Calculated results with some random noise added

α-quartz SiO2, nearest-neighbour pair of substitutional C on the Si site and a single Mg atom replacing Si
functional: approximate HSE06
remark: C_Si–Mg_Si can rearrange into a lower defect; the host may rearrange around Mg_Si(0)
association energy for C_Si(0) + Mg_Si(0) → C_Si–Mg_Si(0): 1.47 eV

4H-SiC, Al on Si's site next to Mg on Si's site
functional: approximate HSE06
association energy for Al_Si(-1) + Mg_Si(-2) → Al_Si–Mg_Si(-3): -0.7 eV

o-HfO2 (Pca21), Sr on the Hf sublattice with one Al atom in place of a host Hf atom as its nearest neighbour
functional: approximate HSE06
binding energy for Al_Hf(-1) + Sr_Hf(-2) → Al_Hf–Sr_Hf(-3): 0.82 eV

β-Ga2O3, 1NN complex of Cl at a site normally held by O with the Ge-on-Ga substitution
functional: approximate HSE06
binding energy of the neutral pair: -0.29 eV

Cu2O (Pn-3m), Zn substituting for Cu beside N on the O site
functional: approximate HSE06
binding energy of the 0 complex: 0.75 eV

ZB InP, Mg_In-P_In complex
functional: approximate HSE06
binding energy (positive if they attract) (Mg_In(-1) + P_In(+1) → Mg_In–P_In(0)): 0.42 eV

litharge-type SnO, 1NN complex of the H_i defect with the H_i defect
functional: approximate HSE06
binding energy with pair and constituents neutral: 1.44 eV

monoclinic ZrO2 (P21/c), Mg_Zr-Si_Zr complex
functional: approximate HSE06
remark: some electrons of Mg_Zr–Si_Zr(-3) may be the host's own
complex binding energy for total charge -3: 0.37 eV

h-BN, extra H atom between lattice sites next to an extra H atom between lattice sites
functional: approximate HSE06
binding energy of the neutral pair: 4.44 eV

β-Si3N4, C on Si's site next to O on N's site
functional: approximate HSE06
remark: the host may rearrange around O_N(0)
charge-conserving binding energy for C_Si(0) + O_N(0) → C_Si–O_N(0): 2.6 eV

zinc-blende ZnTe, V_Te defect next to a vacant Te site
functional: approximate HSE06
remark: v_Te–v_Te can rearrange into a lower defect; v_Te can rearrange into a lower defect
stabilization energy of the pair in v_Te(+2) + v_Te(+2) → v_Te–v_Te(+4): -0.96 eV

tetragonal SrTiO3, complex of a lanthanum atom occupying a strontium site and a scandium atom occupying a titanium site
functional: approximate HSE06
remark: sensitive to the host's soft mode; the perfect host can distort, which the reference lacks
charge-neutral pair binding energy: 2.13 eV

germanium, complex of P substituting for Ge and B substituting for Ge at nearest-neighbour separation
functional: approximate HSE06
binding energy (positive if they attract) (Fermi level at the conduction band's bottom): 0.25 eV

2H-WSe2, N substituting for Se paired with a V_W vacancy
functional: approximate HSE06
binding energy (positive if they attract) (Fermi level at the conduction band's bottom): -0.5 eV

wurtzite GaN, Li on Ga's site next to O on N's site
functional: approximate HSE06
complex binding energy for total charge 0: 1.26 eV

zinc-blende GaAs (F-43m), C_As-Te_As pair
functional: approximate HSE06
binding energy (positive if they attract) (between neutral defects): 1.93 eV

alpha-Al2O3, nearest-neighbour configuration of F occupying one O site and the O vacancy
functional: approximate HSE06
stabilization energy of the pair in F_O(-1) + v_O(0) → F_O–v_O(-1): 1.66 eV

HfZrO4 (Pc), complex of substitutional F on the O site and Al occupying one Hf site at nearest-neighbour separation, an ordered alloy
functional: approximate HSE06
remark: the host may rearrange around Al_Hf(+1)
binding energy at E_F = the host's own trapped hole's level: 0.02 eV

C (Fd-3m), O at a site normally held by C next to B on the C sublattice
functional: approximate HSE06
binding energy (attraction positive) for B_C(-1) + O_C(+1) → B_C–O_C(0): 2.67 eV

zircon, ZrSiO4, Al_Si-N_O pair
functional: approximate HSE06
remark: Al_Si–N_O(+4) has rearranged away from the named sites; N_O(+5) can rearrange into a lower defect; N_O(+5) may not be converged; the host may rearrange around N_O(+5)
binding energy (positive if they attract) (Al_Si(-1) + N_O(+5) → Al_Si–N_O(+4)): 4.54 eV

zinc-blende SiGe, substitutional Sn on the Ge site adjacent to B substituting for Si, an ordered alloy
functional: approximate HSE06
remark: B_Si–Sn_Ge(-1) can rearrange into a lower defect; B_Si(-1) can rearrange into a lower defect; Sn_Ge(0) can rearrange into a lower defect
pair binding energy for a Fermi level at the valence band's top: -0.13 eV

hexagonal La2O3, complex of Sr on the La sublattice and N on the O sublattice at nearest-neighbour separation
functional: approximate HSE06
remark: N_O–Sr_La(+6) may not be converged; the host may rearrange around N_O(+7); N_O(+7) may not be converged
binding energy of the complex formed via N_O(+7) + Sr_La(-1) → N_O–Sr_La(+6): 0.61 eV

diamond cubic Si, Au replacing a Si atom next to a Li_i interstitial
functional: approximate HSE06
binding energy (positive if they attract) (between neutral defects): 1.48 eV

zinc-blende GaP, H_i defect and Mg substituting for Ga side by side
functional: approximate HSE06
neutral-state association energy: 2.3 eV

wurtzite AlN, Zr on Al's site next to interstitial N
functional: approximate HSE06
stabilization energy of the pair in Zr_Al(+1) + N_i(+1) → Zr_Al–N_i(+2): -0.5 eV

hafnon, HfSiO4, nearest-neighbor pair of P substituting for Si and Al replacing a Si atom
functional: approximate HSE06
binding energy (positive if they attract) (between neutral defects): 6.65 eV

bulk 2H-MoS2, 1NN complex of the Cl-on-S substitution with one H atom in an interstitial position
functional: approximate HSE06
neutral complex dissociation energy: 0.39 eV

InGaZnO4 (P2/m), complex of a single H interstitial and a single Ga vacancy at nearest-neighbour separation, an ordered alloy
functional: approximate HSE06
remark: the host may rearrange around v_Ga–H_i(+1); the host may rearrange around v_Ga(0); v_Ga can rearrange into a lower defect
binding energy at E_F = the valence band's top: 1.85 eV

zinc-blende ZnSe (F-43m), nearest-neighbor pair of a Cl_Se substitution and Al on the Zn site
functional: approximate HSE06
remark: the host may rearrange around Al_Zn–Cl_Se(0)
pair binding energy (Al_Zn(+1) + Cl_Se(+1) + 2 e⁻ → Al_Zn–Cl_Se(0)): 0.2 eV

wurtzite ZnO (P63mc), In on Zn's site next to In on Zn's site
functional: approximate HSE06
binding energy (Fermi level at mid-gap): -0.34 eV